Estimates, from a fitted model

For each compound: ML-estimated bulk modulus [GPa]; ML-estimated Debye temperature [K]; ML-estimated energy of formation [eV/atom]; ML-estimated thermal conductivity κ [W/mK]; ML-estimated atomic volume [Å³/atom]
BrCl (bromine monochloride), 7.5 128 -0.12 1.24 31
Mn₀.₁V₀.₉, 170 418 -0.06 24.1 13.5
CeTeBr, 43 192 -2.0 1.09 31
LaSiO₃Br, 80 360 -3.3 3.03 16.3
Sn0.0505Al0.9595Co0.495Ni0.495, 160 511 -0.59 31.5 12.2
MnIr₀.₀₃Rh₀.₉₇P, 160 366 -0.67 4.73 13.4
YNi3B, 150 406 -0.50 24.2 12.5
Sr₂Zn₃NiS₃O₁₅, 65 396 -2.1 1.74 12.6
HfAl₂O₅, 180 600 -3.6 7.4 10.7
AlVO₄ (aluminum vanadate), 120 645 -2.8 4.45 11.5
Dy3SbO7, 160 456 -3.3 1.73 13.2
Zr₀.₈Ce₀.₂O₂, 160 507 -3.8 4.00 12.0
Co₃Ti₂O₇, 170 534 -2.3 3.54 10.6
Ba0.46La0.54FeO2.833, 140 432 -2.7 3.63 12.9
NbO₀.₄₈₂C₀.₄₈₂, 260 461 -1.4 29.2 11.5
Pr2Hg2O7, 110 262 -2.0 1.82 15.1
KBP₄C₄, 14 229 0.29 4.52 21
monoclinic I₄HO₃NCl₂ (P2₁/c, no. 14), 14 136 -0.14 0.84 24
SrZrF6, 41 298 -4.1 2.17 16.0
Cr₆Co₃B₂S₁₅, 90 392 -0.76 2.97 16.2
RuPt₃, 280 312 0.04 58 14.7
Mn2Zn2WO8, 150 413 -2.0 2.00 11.0
PdIr₃, 300 381 0.03 116 14.2
Yb₃Al₇O₁₅, 190 636 -3.6 7.4 10.4
HfNbCo₀.₁Zr₀.₉Ti, 100 193 -0.08 12.0 20
NiPSm, 120 336 -1.3 11.8 17.6
RbEu(NiSb)₄, 47 192 -0.49 14.5 22
Nd3Pt4, 110 194 -1.1 9.1 22
BiGa₂Se₄, 27 192 -0.61 1.03 27
CaHgSi₂O₆, 100 421 -2.7 2.93 12.2
CsAl₂Br₇, 8 113 -1.6 0.492 36
K₂Sr(CO₃)₂, 41 332 -2.2 1.35 14.6